Co₃Ga₂Ge₂Rh₃W₂ (No. 47)
functional: ML-r²SCAN
interband contribution to ε2 at 5 eV: 10

ClOZr (No. 59)
functional: ML-r2SCAN+U+rVV10
hole effective mass along the c axis: 12 m0